Surrogate-model predictions

Calculations on a trigonal La2O3(01-11)/CaCd2Sb2(0001) stack with estimated r²SCAN+rVV10 yield a work of separation of 0.7 J/m².
With estimated r²SCAN+rVV10, we obtain for a Ti2N(110)/FeP2(001) stack (remark: this method failed a lab check: work of separation) a work of separation of 4.8 J/m².
Calculations on Fm-3m YSe(100) on Fm-3m ThN(100) with estimated r²SCAN+rVV10 yield a work of separation of 1 J/m².
With estimated r²SCAN+rVV10, we obtain for a Pt3Si(11-1)/Au(100) stack a work of separation of 2.9 J/m².
Calculations on R-3m PtCoO2(01-12) on R-3m RbSmO2(0001) with estimated r²SCAN+rVV10 (remark: this method failed a lab check: work of separation) yield a work of separation of 0.6 J/m².
Calculations on a Pt2Ge3(100)/CaAg(010) stack with estimated r²SCAN+rVV10 yield a work of separation of 2.2 J/m².
Calculations on a Ni3Se2(10-11)/HfRu(100) stack with estimated r²SCAN+rVV10 yield a work of separation of 3.2 J/m².
Calculations on a hexagonal C(0001)/BaAg2(112) stack with estimated r²SCAN+rVV10 yield a work of separation of 0.5 J/m².
With estimated r²SCAN+rVV10, we obtain for Mg(0001) on top of SiO2(111) (α-cristobalite type) (remark: this method failed a lab check: a work of adhesion's change between two substrates) a work of separation of 0.9 J/m².
Calculations on a NiSb(10-10)/LaMg2(111) stack with estimated r²SCAN+rVV10 yield a work of separation of 2.3 J/m².
With estimated r²SCAN+rVV10, we obtain for a HoRh(100)/MgGeP2(110) stack (remark: this method failed a lab check: work of separation) a work of separation of 3.2 J/m².
Calculations on an YPt2(110)/K2S3(010) stack with estimated r²SCAN+rVV10 (remark: this method failed a lab check: work of separation) yield a work of separation of 1.7 J/m².
Calculations on Fm-3m Ag(100) on P6/mmm AlB2(10-11) with estimated r²SCAN+rVV10 yield a work of separation of 1.9 J/m².
Calculations on a LaMg3(111)/CaMgC2O6(10-14) stack with estimated r²SCAN+rVV10 (remark: this method failed a lab check: work of separation) yield a work of separation of 0.7 J/m².
Calculations on P63/mmc CuS(0001) on P-62m Pd2Si(0001) with estimated r²SCAN+rVV10 yield a work of separation of 1.8 J/m².
Calculations on Au(001) on top of Re-terminated rhenium diboride-type ReB2(0001) with estimated r²SCAN+rVV10 (remark: this method has passed no lab check, and failed one on pairs that react) yield a work of separation of 3.6 J/m².
With estimated r²SCAN+rVV10, we obtain for a NiSi(001)/MgS(100) stack (remark: this method failed a lab check: work of separation) a work of separation of 0.7 J/m².
With estimated r²SCAN+rVV10, we obtain for TiAl(101) on top of rutile-type IrO2(110) (remark: this method has passed no lab check, and failed one on pairs that react) a work of separation of 4.6 J/m².
Calculations on a Mo2GaC(0001)/InGaSb2(100) [zincblende (110)] stack with estimated r²SCAN+rVV10 (remark: this method failed a lab check: work of separation) yield a work of separation of 2.7 J/m².
With estimated r²SCAN+rVV10, we obtain for a Ni2Ge(101)/YGa2(10-11) stack a work of separation of 2.6 J/m².
With estimated r²SCAN+rVV10, we obtain for Pm-3m YAg(111) on Pm-3m TiTc(100) a work of separation of 3.4 J/m².
Calculations on Pm-3m YbIn(110) on Fd-3m La2Zr2O7(110) with estimated r²SCAN+rVV10 (remark: this method failed a lab check: work of separation) yield a work of separation of 1.1 J/m².
Calculations on P4/mmm CuAu(101) on R-3m TlSbTe2(11-20) with estimated r²SCAN+rVV10 (remark: this method failed a lab check: work of separation) yield a work of separation of 1 J/m².
Calculations on an Ir3Ge7(110)/Ni3Se2(10-11) stack with estimated r²SCAN+rVV10 yield a work of separation of 1.6 J/m².